Values estimated by a neural network for real and hypothetical materials (not calculations)

We ran ML-r²SCAN on Nb4CoRh5 (P4/mmm, No. 123) and found that its ħω_p is 5.40 eV.
When Hf2NiCu3Ga2 (P3m1, No. 156) is calculated with ML-r²SCAN, the ħω_p is 3.47 eV.
We ran ML-r²SCAN on Pd4AsS7 (P1) and found that its Drude plasma frequency calculated with r2SCAN is 1.80 eV.
When Y2Bi (I4/mmm, No. 139) is calculated with ML-r2SCAN+rVV10, the ħω_p is 2.74 eV.
When La2MnSb4 (P-1, No. 2) is calculated with ML-r²SCAN, the ħω_p is 2.75 eV.
When Ho3Co16Cu3Si5 (P42/mnm) is calculated with ML-r²SCAN, the ħω_p is 2.49 eV.
We ran ML-r²SCAN on Sr3ZnAg4Pd (C2/m, No. 12) and found that its ħω_p is 3.85 eV.
We ran ML-r²SCAN on Al4SiPt4 (Cmce, No. 64) and found that its ħω_p is 4.60 eV.
When Ca5Po (Cmmm, No. 65) is calculated with ML-r²SCAN, the ħω_p is 2.59 eV.
We ran ML-r²SCAN on Eu3ErAl6In3 (I-42m, No. 121) and found that its ħω_p is 2.21 eV.
When Y2Hf2TaV2Ge4 (I-4m2, No. 119) is calculated with ML-r²SCAN, the ħω_p is 2.20 eV.
When Y3Rh9Sn3P2 (P-62m, No. 189) is calculated with ML-r²SCAN, the ħω_p is 2.85 eV.
When Ca2YMg2Zn2Pd6 (Amm2, No. 38) is calculated with ML-r²SCAN, the ħω_p is 4.34 eV.
We ran ML-r²SCAN on Zr6SbGa (I4/mmm, No. 139) and found that its ħω_p is 3.14 eV.
We ran ML-r2SCAN, from the Fermi surface on Zr2Ti2Cu3Si3Ge2 (Pmma, No. 51) and found that its ⟨ħω_p⟩ is 2.79 eV.
We ran ML-r²SCAN on MgTi2Pt2 (P4/mbm, No. 127) and found that its ħω_p is 3.30 eV.
We ran ML-r²SCAN on MgAu5Bi (P4/mmm, No. 123) and found that its ħω_p is 6.53 eV.
We ran ML-r²SCAN on Zr5Pd4Ag (P4/mmm, No. 123) and found that its ħω_p is 4.92 eV.
When Co2Ni3Ti (C2/m, No. 12) is calculated with ML-r²SCAN, the ħω_p is 3.37 eV.
When Y11Ga9Co6Ge3Rh3 (P2/m, No. 10) is calculated with ML-r²SCAN, the ħω_p is 1.94 eV.
When Zr8ON8 (R3m) is calculated with ML-r²SCAN, the ħω_p is 4.07 eV.
When Ba2SrCa3Sb6Pd8 (P-4m2, No. 115) is calculated with ML-r²SCAN, the ħω_p is 3.25 eV.
When ZnFe5Te (P4/mmm, No. 123) is calculated with ML-r²SCAN, the ħω_p is 3.50 eV.
When Sr2NiGe4Sb3 (P-4m2, No. 115) is calculated with ML-r²SCAN, the ħω_p is 4.24 eV.